Estimated by a model fitted to DFT

crystal; case; method; rate-limiting migration barrier [eV]
ZrSiO4; S interstitial carrying total charge 0, zircon-type; ML-estimated r2SCAN; 0.49